# A fitted model's guesses for possibly hypothetical materials

Q: What does ML-r2SCAN+U+rVV10 give for triclinic Y2Mn3Cr2F26 (P-1, no. 2)?
A: The Poisson's ratio ν is 0.22.

Task: estimate the ML-r2SCAN+U result for orthorhombic Sr7In7Fe6Co2 (C2221, no. 20).
Answer: Poisson's ratio ν 0.26

Q: What does ML-DFT-r2SCAN give for orthorhombic Y2HfNiCu2Zn3 (Amm2, no. 38)?
A: The Poisson's ratio ν is 0.36.

Task: estimate the ML-DFT-r2SCAN result for rhombohedral Y2Cu2Zn15 (R-3m, no. 166).
Answer: Poisson's ratio ν 0.27

Task: estimate the ML-r2SCAN+rVV10 result for monoclinic Sr3Sb5Rh4 (C2/m, no. 12).
Answer: Poisson's ratio ν 0.33

Task: estimate the ML-r2SCAN+rVV10 result for triclinic C2H10F10Mo2Np2 (P-1, no. 2).
Answer: Poisson's ratio ν 0.30

Task: estimate the ML-r2SCAN+U result for rhombohedral FVO2 (R-3m, no. 166).
Answer: Poisson's ratio ν 0.22

Q: What does ML-DFT-r2SCAN give for tetragonal AcNiIrInGa (P4/nmm, no. 129)?
A: The Poisson's ratio ν is 0.35.

Q: What does ML-DFT-r2SCAN give for rhombohedral Ca3YO4 (R-3m, no. 166)?
A: The Poisson's ratio ν is 0.23.

Q: What does ML-DFT-r2SCAN give for monoclinic Y3Ag2In4 (Pm, no. 6)?
A: The Poisson's ratio ν is 0.27.

Q: What does ML-DFT-r2SCAN give for rhombohedral Sr3La2As3Pd4Rh10 (R-3m, no. 166)?
A: The Poisson's ratio ν is 0.33.

Task: estimate the ML-r2SCAN+U result for triclinic CuCr2Ti3(PO4)6 (P1, no. 1).
Answer: Poisson's ratio ν 0.34

Task: estimate the ML-DFT-r2SCAN result for orthorhombic LaNiCo (Imma, no. 74).
Answer: Poisson's ratio ν 0.37

Q: What does ML-DFT-r2SCAN give for CaCu2F8 (I422)?
A: The Poisson's ratio ν is 0.33.

Q: What does ML-DFT-r2SCAN give for hexagonal Fe2AlC (P63/mmc, no. 194)?
A: The Poisson's ratio ν is 0.26.

Q: What does ML-DFT-r2SCAN give for rhombohedral Co2MnN3 (R3m, no. 160)?
A: The Poisson's ratio ν is 0.33.

Q: What does ML-DFT-r2SCAN give for Li10ScRuPt2Au8 (Pm)?
A: The Poisson's ratio ν is 0.33.

Q: What does ML-DFT-r2SCAN give for tetragonal Ba2Ta3Cd4Cu3S15 (P4/mmm, no. 123)?
A: The Poisson's ratio ν is 0.33.

Q: What does ML-DFT-r2SCAN give for orthorhombic UNbBi2 (Pnma, no. 62)?
A: The Poisson's ratio ν is 0.28.

Task: estimate the ML-DFT-r2SCAN result for trigonal LaGaTeO6 (P-31c, no. 163).
Answer: Poisson's ratio ν 0.32

Q: What does ML-DFT-r2SCAN give for CuSi3Zn8 (Cm)?
A: The Poisson's ratio ν is 0.32.

Q: What does ML-DFT-r2SCAN give for monoclinic Ca5Rh2 (C2/c, no. 15)?
A: The Poisson's ratio ν is 0.29.

Task: estimate the ML-DFT-r2SCAN result for MgAu6Ga2 (Fmmm).
Answer: Poisson's ratio ν 0.43

Task: estimate the ML-r2SCAN+rVV10 result for tetragonal Ti2SbPo (P4mm, no. 99).
Answer: Poisson's ratio ν 0.25